SnS2 (P-3m1), vanadium at the tin position by ML-HSE06 (remark: further charges may be stable) → transition level above valence band (+1/0) 0.34 eV
Ge5TeSe4 (Pm), Se vacancy by ML-HSE06 (remark: further charges may be stable) → transition level above valence band (+1/0) 0.18 eV
MgTiO2F2 (Ibca), titanium self-interstitial by ML-HSE06 (remark: further charges may be stable) → transition level above valence band (+1/0) 4.49 eV
AgMgVO4 (Pnma), fluorine at the oxygen position by ML-r2SCAN with HSE06 band edges (remark: further charges may be stable) → transition level above valence band (+1/0) 2.49 eV
BaZrO3 (Pm-3m), La on Ba's site by ML-HSE06 (remark: further charges may be stable) → transition level above valence band (+1/0) 4.66 eV
SrSnO3 (Pnma), F on O's site by ML-HSE06 (remark: further charges may be stable) → transition level above valence band (+1/0) 3.57 eV
bixbyite-type Tm2S3, nitrogen at the sulfur position by ML-HSE06 (remark: further charges may be stable; 4f levels left out) → transition level above valence band (+1/0) 0.57 eV
Cu2Al2SeS3 (C2), Cr on Cu's site by ML-DD-RSH-CAM (remark: further charges may be stable) → transition level above valence band (+1/0) 1.75 eV
Ba2GdSbO6 (R-3), oxygen self-interstitial by ML-HSE06 (remark: further charges may be stable) → transition level above valence band (+1/0) 0.67 eV
TbInSiO5 (P2_1/c), chromium at the terbium position by ML-r2SCAN with HSE06 band edges (remark: further charges may be stable; 4f levels left out) → transition level above valence band (+1/0) 1.30 eV
Na6YAl3Ga12P18 (P1), P vacancy by ML-DD-RSH-CAM (remark: further charges may be stable) → transition level above valence band (+1/0) 1.18 eV
ordered Mg0.5Zn0.5Se (I-42d), selenium antisite on the magnesium site by ML-HSE06 (remark: further charges may be stable) → transition level above valence band (+1/0) 0.74 eV
Zn3In2Te6 (R3), In on Zn's site by ML-HSE06 (remark: further charges may be stable) → transition level above valence band (+1/0) 1.60 eV
Li3ScP2 (P2_1/c), zirconium at the scandium position by ML-DD-RSH-CAM (remark: further charges may be stable) → transition level above valence band (+1/0) 1.08 eV
ordered ZnSiSb0.5As1.5 (C2), ruthenium at the zinc position by ML-r2SCAN with HSE06 band edges (remark: further charges may be stable) → transition level above valence band (+1/0) 0.32 eV
As2Te3 (C2/m), Sn on As's site by ML-HSE06 (remark: further charges may be stable) → transition level above valence band (+1/0) 0.47 eV
MgSe2 (Pa-3), nitrogen at the selenium position by ML-HSE06 (remark: further charges may be stable) → transition level above valence band (+1/0) 0.21 eV
Be2ZnSe2S (Cmc2_1), beryllium antisite on the zinc site by ML-r2SCAN with HSE06 band edges (remark: further charges may be stable) → transition level above valence band (+1/0) 0.01 eV
BaSr2S13 (I-42m), interstitial hydrogen by ML-DD-RSH-CAM (remark: further charges may be stable) → transition level above valence band (+1/0) 1.31 eV
Bi2Mo3O12 (P2_1/c), fluorine at the oxygen position by ML-HSE06 (remark: further charges may be stable) → transition level above valence band (+1/0) 2.91 eV
PbDyBi3Si3O13 (P2_1), oxygen self-interstitial by ML-r2SCAN with HSE06 band edges (remark: further charges may be stable; 4f levels left out) → transition level above valence band (+1/0) 0.90 eV
SrZnO2 (Pnma), europium at the zinc position by ML-HSE06 (remark: further charges may be stable) → transition level above valence band (+1/0) 2.75 eV
LiInMo3O8 (P3m1), antimony at the molybdenum position by ML-HSE06 (remark: further charges may be stable) → transition level above valence band (+1/0) 0.96 eV
ZnSiAsP (Cc), phosphorus vacancy by ML-DD-RSH-CAM (remark: further charges may be stable) → transition level above valence band (+1/0) 0.77 eV